All results below come from a machine-learned surrogate that estimates what the named method would give; none is a calculation or measurement. Some random noise has been added.

The ML-r2SCAN value of the segregation energy per atom (most stable interface position minus a position inside the semiconductor) for ScGe on SiGe(110) with an interstitial Nb atom at the interface (remark: an idealized interface) is -1.1 eV.
Next is a single Cr interstitial at the buried interface of HfN-covered Si(110) (remark: an idealized interface), where ML-r2SCAN puts the interfacial segregation energy (energy at the preferred interface site, taking the semiconductor interior as zero) at about -1.9 eV.
Our ML-r2SCAN estimate of the interfacial dopant segregation energy for interstitial Cu at the Ge(001) face beneath a layer of Mo (remark: an idealized interface) is -1.4 eV.
Density functional theory with ML-r2SCAN puts the bulk-to-interface segregation energy for the HfSi/SiGe(001) heterointerface hosting Bi at a site normally held by Si (remark: an idealized interface) at about -0.98 eV.
Applied to one Al atom in place of a host Si atom in the interfacial region of TiPt3/Si(111) (remark: an idealized interface), ML-r2SCAN gives the interfacial segregation energy (energy at the preferred interface site, taking the semiconductor interior as zero) as -1.46 eV.
